Machine-learning estimates, not calculations

Nb3Pt(110) on top of ThRh3(111) was studied in ML-r²SCAN+rVV10, where its work of separation (WoS) equals 4.41 J/m².
Fm-3m Ag(100) on Pm-3m ScAl3(111) was studied in ML-r²SCAN+rVV10, where its work of separation (WoS) equals 2.23 J/m².